Properties predicted by machine learning for possibly hypothetical materials (not first-principles results).

cubic PtAl(100) deposited on tetragonal NiSi$_{3}$P$_{4}$(100) was studied in ML-r²SCAN+rVV10 with HSE06 band edges (remark: this method failed a lab check), where its E$_{c}$ − E$_{F}$ at the interface equals 0.62 eV. full-Heusler Co$_{2}$FeSi(100) deposited on trigonal Se(10$\bar{1}$0) was studied in ML-r²SCAN+rVV10 with HSE06 band edges (remark: this method failed a lab check), where its E$_{c}$ − E$_{F}$ at the interface equals 1.15 eV. P6/mmm SrPd5(0001) on F-43m InSb(110) was studied in ML-r²SCAN+rVV10 with HSE06 band edges (remark: this method failed a lab check), where its E$_{c}$ − E$_{F}$ at the interface equals -0.15 eV. body-centered cubic Mo(110) deposited on cubic perovskite KTaO$_{3}$(110), fit 2 was studied in ML-r²SCAN+rVV10 with HSE06 band edges (remark: this method failed a lab check), where its E$_{c}$ − E$_{F}$ at the interface equals -0.19 eV. Within ML-r²SCAN+rVV10 with HSE06 band edges, rhombohedral Ni$_{3}$Se$_{2}$(11$\bar{2}$0) deposited on tetragonal LaCuOSe(100) (remark: this method failed a lab check) is found to have an E$_{c}$ − E$_{F}$ at the interface of 1.78 eV. Within ML-r²SCAN+rVV10 with HSE06 band edges, pyrite-type PdSb$_{2}$(100) deposited on rhombohedral InSe(0001) (remark: this method failed a lab check) is found to have an E$_{c}$ − E$_{F}$ at the interface of 0.05 eV. Within ML-r²SCAN+rVV10 with HSE06 band edges, Fm-3m Pb(100) on Pnnm CaCl2(100) (remark: this method failed a lab check) is found to have an E$_{c}$ − E$_{F}$ at the interface of 2.30 eV. Within ML-r²SCAN+rVV10 with HSE06 band edges, Fd-3m YPt2(110) on Pna21 HgGeN2(010) (remark: this method failed a lab check) is found to have an E$_{c}$ − E$_{F}$ at the interface of -0.17 eV. Within ML-r²SCAN+rVV10 with HSE06 band edges, C49 ZrSi$_{2}$(010) deposited on trigonal CaMg$_{2}$Bi$_{2}$(0001) (remark: this method failed a lab check) is found to have an E$_{c}$ − E$_{F}$ at the interface of 0.50 eV. Within ML-r²SCAN+rVV10 with HSE06 band edges, cubic Mo$_{3}$Si(111) deposited on rhombohedral Bi$_{2}$Te$_{3}$(0001) (remark: this method failed a lab check) is found to have an E$_{c}$ − E$_{F}$ at the interface of -0.58 eV. Within ML-r²SCAN+rVV10 with HSE06 band edges, face-centered cubic Al(111) deposited on spinel ZnRh$_{2}$O$_{4}$(111) (remark: this method failed a lab check) is found to have an E$_{c}$ − E$_{F}$ at the interface of 0.88 eV. I4/m Hf5Te4(100) on Fm-3m SrS(100) was studied in ML-r²SCAN+rVV10 with HSE06 band edges (remark: this method failed a lab check), where its E$_{c}$ − E$_{F}$ at the interface equals 0.82 eV. NaCl-type PaN(111) deposited on B3 BeTe(110) was studied in ML-r²SCAN+rVV10 with HSE06 band edges (remark: this method failed a lab check), where its E$_{c}$ − E$_{F}$ at the interface equals 1.08 eV. full-Heusler Co$_{2}$MnGe(100) deposited on orthorhombic SrGa$_{2}$Te$_{4}$(010) was studied in ML-r²SCAN+rVV10 with HSE06 band edges (remark: this method failed a lab check), where its E$_{c}$ − E$_{F}$ at the interface equals -0.17 eV. Within ML-r²SCAN+rVV10 with HSE06 band edges, I4/mmm Pt2Si(112) on P-3m1 La2O3(0001), fit 2 (remark: this method failed a lab check) is found to have an E$_{c}$ − E$_{F}$ at the interface of 2.58 eV. Fm-3m NdSe(100) on F-43m LiAlGe(110) was studied in ML-r²SCAN+rVV10 with HSE06 band edges (remark: this method failed a lab check; 4f levels left out), where its E$_{c}$ − E$_{F}$ at the interface equals 0.31 eV.